Calculated results with some random noise added

Within approximate HSE06 hybrid DFT, Mg on Ga's site next to S on N's site in wurtzite GaN (space group P63mc) is found to have a binding energy of the complex for Fermi level in the middle of the gap (energy released on pairing) of 0.48 eV. Within approximate HSE06 hybrid DFT, S_C-S_C in diamond (C) is found to have a binding energy of the complex for (S_C-S_C)[0] from S_C[0] + S_C[0] (energy released on pairing) of 1.61 eV.